Estimates, from a fitted model

For each compound: ML-estimated enthalpy of formation [eV/atom]; ML-estimated volume modulus [GPa]; ML-estimated atomic volume [Å³/atom]; ML-estimated Debye temperature Θ_D [K]
NiO4Y2: -3.10, 150, 12.1, 443
O11P2Ti3: -2.95, 58, 12.9, 506
TlIBr2 (Pnma): -0.53, 13, 36, 98.2
H2NiO5Te: -1.20, 90, 9.6, 460
CdCu2: -0.03, 110, 14.4, 257
Al12SiSn10: -0.01, 58, 24, 284
AlHO5W: -2.36, 75, 11.5, 443
Cu2F15Na3Pt2: -2.05, 41, 12.7, 268